Estimates, from a fitted model

compound | ML-estimated enthalpy of formation from the elements [eV/atom]
La0.7Ti2.3O6 | -3.4
Hg2NbO3F (Ibam, #72) | -1.9
Te3C2 | 0.58
LuTeCl | -1.9
KNb(HO2)2 | -2.1
RbGe13 | -0.01
SCrO4 | -1.8
NdTl2 | -0.48